Output of a DFT surrogate for possibly hypothetical materials (not first-principles results).

[ML-r2SCAN with HSE06 band edges] N-terminated diamond (111)–YCu₂ interface (remark: this method failed a lab check): electron injection barrier = 1.16 eV
[ML-r²SCAN] a-Zn₂₄.₅Hf₉.₉Ga₈.₆O₅₇.₁ (remark: a learned potential made the glass): ε(0) = 14.5
[ML-r²SCAN] Ni₃Be in contact with amorphous ZrO₂ (remark: a learned potential made the glass): unrelaxed work of adhesion = 2.37 J/m2
[ML-r2SCAN+rVV10] PaTi₂NbAs₂P₂ in P31m, trigonal: formation energy = -1.20 eV/atom
[ML-r2SCAN+U] Ca₅Y₄Os₃O₁₈ in Pc, monoclinic (remark: without LO-TO splitting): ω_max(Γ) = 762 1/cm
[ML-DD-RSH-CAM] CuSbS3 in R-3, Te on Sb's site (remark: further charges may be stable): (0/1+) level relative to the valence band maximum = 0.89 eV
[ML-r²SCAN] amorphous Si62La20Al18 oxynitride with 22% N (remark: a learned potential made the glass): energy of formation = -2.67 eV/atom
[ML-r2SCAN+rVV10] Hg₄SbAs₃ in P4̄3m, cubic: orientation-averaged linear expansion coefficient α(300 K) = 8.6 ppm/K
[ML-r2SCAN with HSE06 band edges] H-terminated diamond (100)–MgLa interface (remark: this method failed a lab check): electron injection barrier = 4.06 eV
[ML-RPBE] IrGa₁₂Ge₃Sb₁₆ (101̄0) surface in P3̄m1, trigonal: RPBE-calculated hydrogen adsorption energy ΔE_H* = -0.23 eV
[ML-HSE] ErTl7PPd29Pt in Pnma (remark: 4f levels left out): predicted bandgap energy = 0.00 eV
[ML-r²SCAN] amorphous tungsten-tantalum-molybdenum-boron (37 at.% W, 14 at.% Ta, 8 at.% Mo and 41 at.% B) (remark: a learned potential made the glass): formation energy E_f = -0.07 eV/atom